{"compound": "GeS monolayer/Pb(100) interface", "method": "ML-r2SCAN+rVV10 with HSE06 band edges", "remark": "this method failed a lab check", "n-type SBH [eV]": 0.9}
{"compound": "monolayer GaTe on RuO2(110)", "method": "ML-r2SCAN+rVV10 with HSE06 band edges", "remark": "this method failed a lab check", "n-type SBH [eV]": 1.4}
{"compound": "ZrS2 monolayer/Y(0001) interface", "method": "ML-r2SCAN+rVV10 with HSE06 band edges", "remark": "this method failed a lab check", "n-type SBH [eV]": 0.4}
{"compound": "GaS monolayer/Ag(111) interface", "method": "ML-r2SCAN+rVV10 with HSE06 band edges", "remark": "this method failed a lab check", "n-type SBH [eV]": 0.5}
{"compound": "monolayer SnS2 on PdBi2", "method": "ML-r2SCAN+rVV10 with HSE06 band edges", "remark": "this method failed a lab check", "n-type SBH [eV]": 0.2}
{"compound": "ZrSe2 monolayer/Co(10-10) interface", "method": "ML-r2SCAN+rVV10 with HSE06 band edges", "remark": "this method failed a lab check", "n-type SBH [eV]": 0.3}
{"compound": "monolayer SnS2 on Mo(110)", "method": "ML-r2SCAN+rVV10 with HSE06 band edges", "remark": "this method failed a lab check", "n-type SBH [eV]": 1.0}
{"compound": "TiS3 monolayer/Ca2N interface", "method": "ML-r2SCAN+rVV10 with HSE06 band edges", "remark": "this method failed a lab check", "n-type SBH [eV]": 0.1}
{"compound": "monolayer ZrSe2 on Ga(010)", "method": "ML-r2SCAN+rVV10 with HSE06 band edges", "remark": "this method failed a lab check", "n-type SBH [eV]": 0.3}
{"compound": "SnSe monolayer/Ta(110) interface", "method": "ML-r2SCAN+rVV10 with HSE06 band edges", "remark": "this method failed a lab check", "n-type SBH [eV]": 0.8}
{"compound": "arsenene monolayer/Mg(0001) interface", "method": "ML-r2SCAN+rVV10 with HSE06 band edges", "remark": "this method failed a lab check", "n-type SBH [eV]": 0.6}
{"compound": "PdSe2 monolayer/TaC(100) interface", "method": "ML-r2SCAN+rVV10 with HSE06 band edges", "remark": "this method failed a lab check", "n-type SBH [eV]": 0.8}
{"compound": "Bi2Te3 monolayer/TiTe2 interface", "method": "ML-r2SCAN+rVV10 with HSE06 band edges", "remark": "this method failed a lab check", "n-type SBH [eV]": -0.1}
{"compound": "α-In2Se3 monolayer (octahedral In down)/RuO2(110) interface", "method": "ML-r2SCAN+rVV10 with HSE06 band edges", "remark": "this method failed a lab check", "n-type SBH [eV]": 0.1}
{"compound": "SnSe monolayer/RuO2(110) interface", "method": "ML-r2SCAN+rVV10 with HSE06 band edges", "remark": "this method failed a lab check", "n-type SBH [eV]": 1.0}
{"compound": "PtTe2 monolayer/As(0001) interface", "method": "ML-r2SCAN+rVV10 with HSE06 band edges", "remark": "this method failed a lab check", "n-type SBH [eV]": 0.4}
{"compound": "WSSe monolayer (Se side down)/CoSi2(110) interface", "method": "ML-r2SCAN+rVV10 with HSE06 band edges", "remark": "this method failed a lab check", "n-type SBH [eV]": 1.1}
{"compound": "MoSe2 monolayer/Zr(0001) interface", "method": "ML-r2SCAN+rVV10 with HSE06 band edges", "remark": "this method failed a lab check", "n-type SBH [eV]": 0.7}
{"compound": "SnO monolayer/HfTe2 interface", "method": "ML-r2SCAN+rVV10 with HSE06 band edges", "remark": "this method failed a lab check", "n-type SBH [eV]": 2.6}
{"compound": "MoSSe monolayer (Se side down)/In(101) interface", "method": "ML-r2SCAN+rVV10 with HSE06 band edges", "remark": "this method failed a lab check", "n-type SBH [eV]": 0.5}
{"compound": "monolayer HfS2 on Ti3C2Cl2", "method": "ML-r2SCAN+rVV10 with HSE06 band edges", "remark": "this method failed a lab check", "n-type SBH [eV]": 0.2}
{"compound": "monolayer ZrS3 on Ti2CCl2", "method": "ML-r2SCAN+rVV10 with HSE06 band edges", "remark": "this method failed a lab check", "n-type SBH [eV]": 0.2}
{"compound": "monolayer SnSe2 on Bi(0001)", "method": "ML-r2SCAN+rVV10 with HSE06 band edges", "remark": "this method failed a lab check", "n-type SBH [eV]": 0.1}
{"compound": "monolayer GaS on Ru(11-20)", "method": "ML-r2SCAN+rVV10 with HSE06 band edges", "remark": "this method failed a lab check", "n-type SBH [eV]": 0.9}
{"compound": "Bi2Te3 monolayer/Pb(110) interface", "method": "ML-r2SCAN+rVV10 with HSE06 band edges", "remark": "this method failed a lab check", "n-type SBH [eV]": -0.8}
{"compound": "SnO monolayer/Au(111) interface", "method": "ML-r2SCAN+rVV10 with HSE06 band edges", "remark": "this method failed a lab check", "n-type SBH [eV]": 1.5}
{"compound": "SnSe2 monolayer/Ti(0001) interface", "method": "ML-r2SCAN+rVV10 with HSE06 band edges", "remark": "this method failed a lab check", "n-type SBH [eV]": 0.7}
{"compound": "ZrNCl monolayer/Bi(01-12) interface", "method": "ML-r2SCAN+rVV10 with HSE06 band edges", "remark": "this method failed a lab check", "n-type SBH [eV]": 0.2}
{"compound": "monolayer PtTe2 on AuAl2(111)", "method": "ML-r2SCAN+rVV10 with HSE06 band edges", "remark": "this method failed a lab check", "n-type SBH [eV]": 0.8}
{"compound": "antimonene monolayer/TaN(110) interface", "method": "ML-r2SCAN+rVV10 with HSE06 band edges", "remark": "this method failed a lab check", "n-type SBH [eV]": 0.9}
{"compound": "PdSe2 monolayer/NiSi2(111) interface", "method": "ML-r2SCAN+rVV10 with HSE06 band edges", "remark": "this method failed a lab check", "n-type SBH [eV]": 1.0}
{"compound": "MoSi2N4 monolayer/NiSi2(111) interface", "method": "ML-r2SCAN+rVV10 with HSE06 band edges", "remark": "this method failed a lab check", "n-type SBH [eV]": 0.8}